Properties predicted by machine learning for known or invented materials:

Crystal, Symmetry, Theory, Result
hexagonal Al9Te2Mo4P4, #187, ML-r2SCAN, reflectance at 650 nm 42 %
tetragonal Pt5Si4Au, #123, ML-r2SCAN, cohesive energy including spin-orbit coupling 5.3 eV/atom